Estimates, from a fitted model

For each compound: ML-estimated CTE [ppm/K]; ML-estimated enthalpy of formation [eV atom⁻¹]
Ni$_2$Sn = 15 -0.23
Sr$_{0.9}$Ca$_{0.1}$CO$_3$ = 23 -2.55
Cu$_{0.99}$Cl$_{0.01}$O = 9 -0.78
TlCoS3 = 15 -0.39
Na$_{0.94}$Ni$_{0.65}$Ti$_{0.35}$O$_2$ = 13 -2.10
C(WO$_4$)$_2$ = 9 -1.95
Na0.99Fe0.6Ni0.4O2 = 11 -1.71
AsCa$_2$HO$_5$ = 10 -2.45